Calculated results with some random noise added

* polar orthorhombic HfO2 (Pca21), first-neighbour pair formed by a single Al atom replacing Hf and the Ti-on-Hf substitution: approximate HSE06 (remark: the host may rearrange around Al_Hf–Ti_Hf(+1)) binding energy of the pair in charge state +1 0.31 eV